# Neural-network predictions for possibly hypothetical materials (not calculations)

Ca3Bi2Ge3O12 (Ia-3d) by ML-r2SCAN meta-GGA => hole mass 2.02 m_e
C₄O₇S (P2₁, monoclinic) by ML-r2SCAN+rVV10 => energy of formation -0.90 eV per atom
Dy₃AuC (Pm3̄m, cubic), (110) facet by ML-r2SCAN meta-GGA => surface energy 1.18 J/m²
melt-quenched amorphous Ge₂₈As₁₉Sb₁₆Se₃₇ (at.%) by ML-r2SCAN with HSE06's shift (remark: a learned potential made the glass; this method failed a lab check) => estimated Tauc gap 0.75 eV